Q: What does ML-r2SCAN give for Pt2Ni2Mg3YLa3 (#217)?
A: The plasmonic quality −ε1/ε2 at 633 nm is 0.29.

Task: estimate the ML-r2SCAN result for Sn4ZnLa3Ca2 (#115).
Answer: plasmonic quality −ε1/ε2 at 633 nm 0.00

Q: What does ML-r2SCAN give for Rh6Pt9Ga10HfCa2 (#65)?
A: The plasmonic quality −ε1/ε2 at 633 nm is 0.09.

Q: What does ML-r2SCAN give for YRh4GaSn2 (R-3m)?
A: The plasmonic quality −ε1/ε2 at 633 nm is 0.03.